Estimates, from a fitted model

For each compound: ML-estimated hardness H [gigapascals]; ML-estimated energy of formation [eV atom⁻¹]; ML-estimated mean atomic volume [Å³ per atom]
GeLi2Mg | 3.20 -0.42 16.82
Al4W3 | 8.4 -0.13 15.08
tetragonal Nb5P3 (I4/mcm, #140) | 11.3 -0.93 15.58
V1.3Fe0.7 (Pm-3m) | 7.0 -0.11 12.56
PS3Tl3 | 0.498 -0.39 26.1
MnAl2 | 5.6 -0.22 14.20
FeMnPdRh | 2.96 -0.28 13.96
Sc1.7Gd0.3Fe3Si3 | 9.5 -0.66 14.36
B4InRu2 | 13.5 -0.22 10.52
ScRh3B0.23C0.77 | 5.8 -0.63 13.23
Be3ZnHgTe5 | 2.42 -0.39 25.2
PbMo0.66W0.34O4 | 2.47 -1.84 14.91
GdGeNa | 3.18 -0.63 24.9
Ti2.41Ni2Sn0.59 | 8.2 -0.45 14.73
Cs2ZrMo3O12 | 3.06 -2.40 18.73
Rb2ZnTa2Se11 | 1.55 -0.79 28.2